# Neural-network predictions for known or invented materials (not simulated directly)

Crystal; Space group; Functional; Remark; Result
monolayer BiOBr on NbS2; -; ML-r²SCAN+rVV10 with HSE06 band edges; this method failed a lab check; electron barrier 1.4 eV
K2LiInP2 (potassium lithium indium phosphide); Ibam, no. 72; ML-HSE06; -; predicted band gap 2.1 eV